Estimates from a network trained on simulations for real and hypothetical materials (not simulated directly):

compound	symmetry	functional	remark	result
BaRh2Zn2	I4/mmm	ML-r²SCAN	-	bulk modulus 78 GPa
a-Ni65Al25Mg10	-	ML-r²SCAN	a learned potential made the glass	formation energy -0.29 eV/atom